Compound & Functional & Remark & Work of separation (WoS) [J/m2] \\
\hline
film of Bi2Se3 (0001) (R-3m) on TiC (100) (Fm-3m) & ML-r2SCAN+rVV10 & this method failed a lab check & 0.45 \\
film of SrTa4O11 (10-12) (P6322) on WC (10-10) (P-6m2) & ML-r2SCAN+rVV10 & this method failed a lab check & 1.33 \\
film of SiO2 (110) (I-42d) on CrCl3 (0001) (R-3) & ML-r2SCAN+rVV10 & this method failed a lab check & 0.36 \\
P63/mmc MoS2(0001) on P63/mmc TiSe(10-10) & ML-r2SCAN+rVV10 & this method failed a lab check & 0.37 \\
film of BaSe (100) (Fm-3m) on Sr2TiO4 (001) (I4/mmm) & ML-r2SCAN+rVV10 & this method failed a lab check & 0.54 \\
film of CrB4 (001) (Pnnm) on C (100) (Fd-3m) & ML-r2SCAN+rVV10 & this method failed a lab check & 5.02 \\
film of Rb2TeCl6 (111) (Fm-3m) on AlInP2 (100) (P-4m2) [zincblende (110)] & ML-r2SCAN+rVV10 & this method failed a lab check & 0.38 \\
film of Zr (0001) (P63/mmc) on AgGaS2 (101) (I-42d) & ML-r2SCAN+rVV10 & this method failed a lab check & 2.83 \\
film of La2O2Se (0001) (P-3m1) on HfB12 (111) (Fm-3m) & ML-r2SCAN+rVV10 & this method failed a lab check & 1.95 \\
film of AlTaO4 (010) (Pbcn) on C (111) (Fd-3m) & ML-r2SCAN+rVV10 & this method failed a lab check & 2.60 \\
P63/mmc Ti(0001) on Cmc21 Rb2Se3(010) & ML-r2SCAN+rVV10 & this method failed a lab check & 2.88 \\
film of LaNbO4 (010) (C2/c) on Ag2O (111) (Pn-3m) & ML-r2SCAN+rVV10 & this method failed a lab check & 1.12 \\
P-4m2 HgCdTe2(100) [zincblende (110)] on P63/mmc BN(0001) & ML-r2SCAN+rVV10 & this method failed a lab check & 0.22 \\
film of ZrS2 (0001) (P-3m1) on ZnAs (010) (Pbca) & ML-r2SCAN+rVV10 & this method failed a lab check & 0.31 \\
film of GeTe (11-20) (R3m) on BaSe3 (001) (P-421m) & ML-r2SCAN+rVV10 & this method failed a lab check & 0.44 \\
film of Sc3InN (100) (Pm-3m) on InP (110) (F-43m) & ML-r2SCAN+rVV10 & this method failed a lab check & 1.91 \\
film of CdS (110) (F-43m) on InSb (110) (F-43m) & ML-r2SCAN+rVV10 & this method failed a lab check & 0.65 \\
film of MgMoN2 (0001) (P63/mmc) on W (111) (Pm-3n) & ML-r2SCAN+rVV10 & this method failed a lab check & 4.18 \\
film of NdMg2 (100) (Fd-3m) on Pt2Ge3 (201) (Pnma) & ML-r2SCAN+rVV10 & this method failed a lab check & 2.73 \\
F-43m BeSe(110) on I41/amd HfSiO4(100) & ML-r2SCAN+rVV10 & this method failed a lab check & 0.99 \\
film of Nb3Ge (100) (Pm-3n) on Ta3N5 (110) (Cmcm) & ML-r2SCAN+rVV10 & this method failed a lab check & 3.08 \\
film of TiC (100) (Fm-3m) on NaI (110) (Fm-3m) & ML-r2SCAN+rVV10 & this method failed a lab check & 0.33 \\
film of Pt (110) (Fm-3m) on CsAuCl3 (112) (I4/mmm) & ML-r2SCAN+rVV10 & this method failed a lab check & 1.46 \\
film of TiW (100) (Fd-3m) [bcc (100)] on CdSe (10-10) (P63mc) & ML-r2SCAN+rVV10 & this method failed a lab check & 2.03 \\